Learned estimates of DFT results for materials that may not exist (not calculations):

| crystal | space group | system | method | remark | result |
|---|---|---|---|---|---|
| LaTe on α-Ga2O3(0001) | - | - | ML-r2SCAN meta-GGA | - | interfacial energy γ -2.5 J/m2 |
| Zr<sub>3</sub>HfN<sub>4</sub> | Cmmm | - | ML-r2SCAN meta-GGA | - | formation enthalpy -1.9 eV/atom |
| Sc<sub>7</sub>AlCrSi<sub>3</sub>Ge | Pm | - | ML-r2SCAN meta-GGA | - | G 56 GPa |
| Sr<sub>3</sub>As<sub>6</sub>O<sub>6</sub>N<sub>8</sub> | P-3 | N<sub>O</sub> center | ML-HSE06 hybrid DFT | further charges may be stable | ε(0/−) − E<sub>v</sub> 1.4 eV |
| bilayer MoCdSeO<sub>6</sub> | - | - | ML-r2SCAN+rVV10 | this method failed a lab check | work of separation 0.51 J/m2 |
| V<sub>5</sub>IrSe<sub>12</sub> | C2/m | - | ML-r2SCAN+rVV10 | - | estimated band gap E<sub>g</sub> 0.0 eV |
| ZnTe<sub>0.1875</sub>Se<sub>0.8125</sub>/MgSe<sub>0.3125</sub>S<sub>0.6875</sub> heterojunction, (110) orientation, at the in-plane lattice constant of Ge | - | - | ML-HSE06 + spin-orbit coupling | this method failed a lab check | conduction band offset (MgS<sub>0.6875</sub>Se<sub>0.3125</sub> relative to ZnSe<sub>0.8125</sub>Te<sub>0.1875</sub>) 0.5 eV |
| F-43m ZnS(110) on Cmc21 Rb2Se3(010) | - | - | ML-r2SCAN+rVV10 | this method failed a lab check | work of separation 0.4 J/m2 |
| a-Si<sub>0.46</sub>Mg<sub>0.23</sub>Sr<sub>0.22</sub>Ti<sub>0.09</sub>O<sub>1.246</sub>N<sub>0.203</sub> | - | - | ML-r2SCAN meta-GGA | a learned potential made the glass | formation energy per atom (ΔE<sub>f</sub>) -2.8 eV/atom |
| Cs<sub>2</sub>Ag<sub>3</sub>Br<sub>5</sub> | C2/m | - | ML-r2SCAN+rVV10 | - | m<sub>h</sub>* 1.6 m_0 |
| ZnScGaO<sub>4</sub> | Imma | - | ML-HSE06 hybrid DFT | - | estimated band gap E<sub>g</sub> 4.5 eV |
| CaPdAu<sub>3</sub> | Cmcm | neutral V<sub>Au</sub> center, Au-rich conditions | ML-r2SCAN meta-GGA | - | formation energy 0.8 eV |
| amorphous 81.7HfO<sub>2</sub>-18.3B<sub>2</sub>O<sub>3</sub> (mol%) | - | - | ML-r2SCAN meta-GGA | a learned potential made the glass | static dielectric constant 14 |
| Bi(01-12) contact to 1L-GaSe | - | - | ML-r2SCAN+rVV10 with HSE06 band edges | this method failed a lab check | electron Schottky barrier 0.8 eV |
| MgRh<sub>2</sub>Ge<sub>2</sub>O<sub>8</sub> | Imm2 | (010)-oriented surface | ML-r2SCAN+U | - | surface formation energy 1.4 J/m2 |
| spinel Co<sub>2</sub>GeO<sub>4</sub> | - | - | ML-r2SCAN+U | without LO-TO splitting | highest phonon wavenumber at q = 0 (without LO–TO splitting) 755 cm^-1 |
| Fr<sub>2</sub>KI<sub>3</sub> | P-3m1 | - | ML-HSE06 hybrid DFT | - | estimated band gap E<sub>g</sub> 4.6 eV |
| Hf<sub>4</sub>Mn<sub>3</sub>Co | Pmmm | - | ML-HSE06 hybrid DFT | - | estimated band gap E<sub>g</sub> 0.0 eV |
| AgCdF4 | I4/mcm | - | ML-r2SCAN meta-GGA | - | formation enthalpy -1.9 eV/atom |
| ZrO4 | I41/a | - | ML-r2SCAN meta-GGA | - | G 51 GPa |
| Sb<sub>4</sub>TiN<sub>4</sub> | I4/m | - | ML-r2SCAN meta-GGA | - | bulk elastic modulus 50 GPa |
| tetragonal Ti<sub>5</sub>Se<sub>4</sub>(110) deposited on cubic NaI(100), coincidence cell 2 | - | - | ML-r2SCAN+rVV10 with HSE06 band edges | this method failed a lab check | electron Schottky barrier 1.6 eV |
| amorphous Ba66Sr23Zn11 oxide | - | - | ML-r2SCAN+rVV10 | a learned potential made the glass | formation energy per atom (E<sub>form</sub>) -2.7 eV/atom |
| monoclinic HfZrO<sub>4</sub>(10-2) [ferroelectric hafnia (210)]/cubic SiGe(110) interface | - | - | ML-r2SCAN+rVV10 | this method failed a lab check | work of separation 1.4 J/m2 |
| Li<sub>3</sub>Cd<sub>4</sub>VSe<sub>8</sub> | P-4 | - | ML-GW (G0W0@r2SCAN) | - | estimated band gap E<sub>g</sub> 1.7 eV |
| orthorhombic TaNi<sub>3</sub>(001) deposited on cubic BaF<sub>2</sub>(111) | - | - | ML-r2SCAN+rVV10 with HSE06 band edges | this method failed a lab check | electron Schottky barrier 2.7 eV |
| Mn<sub>9</sub>Pd<sub>2</sub>I<sub>16</sub> | Pnnm | - | ML-HSE06 hybrid DFT | - | estimated band gap E<sub>g</sub> 1.6 eV |
| Sr<sub>2</sub>VSbO<sub>6</sub> | Cmc2<sub>1</sub> | - | ML-r2SCAN meta-GGA | - | bulk elastic modulus 59 GPa |
| Ta<sub>3</sub>MnZn<sub>2</sub>C | R3m | (11-20)-oriented surface | ML-r2SCAN meta-GGA | - | r²SCAN ΔE<sub>ads</sub>(H) -1.2 eV |
| ZnO/Ga<sub>0.625</sub>Al<sub>0.375</sub>N heterojunction, (0001) orientation, at the in-plane lattice constant of GaN | - | - | ML-HSE06 + spin-orbit coupling | this method failed a lab check | valence band offset (ZnO relative to Al<sub>0.375</sub>Ga<sub>0.625</sub>N) 0.3 eV |
| Th<sub>2</sub>Ga<sub>3</sub>Co<sub>4</sub>Si<sub>3</sub> | P3 | (0001)-oriented surface | ML-r2SCAN meta-GGA | - | r²SCAN ΔE<sub>ads</sub>(H) -0.6 eV |
| SrGe4O9 | P321 | - | ML-r2SCAN meta-GGA | - | α<sub>V</sub>/3 at 300 K 6 ×10⁻⁶ K⁻¹ |